amorphous 71.8BaO-28.2Y2O3 (mol%) / ML-r2SCAN (remark: a learned potential made the glass) / DC dielectric constant: 17.1
amorphous Hf72Al28 oxynitride with 35% N / ML-r2SCAN (remark: a learned potential made the glass) / DC dielectric constant: 19.7
amorphous Si79Al21 oxynitride with 67% N / ML-r2SCAN (remark: a learned potential made the glass) / DC dielectric constant: 7.9
amorphous 57Bi2O3-43Y2O3 (mol%) / ML-r2SCAN (remark: a learned potential made the glass) / DC dielectric constant: 21.3